Sr2Ni4ScAs3 in No. 115 was studied in ML-DFT (r2SCAN), where its unscreened plasma energy of the conduction electrons equals 2.82 eV.
Within ML-hybrid DFT (HSE06), Fe on Sb's site in Ag2CuSbS4 in I-42m (remark: further charges may be stable) is found to have a (0/1-) charge transition level below the CBM of 0.55 eV.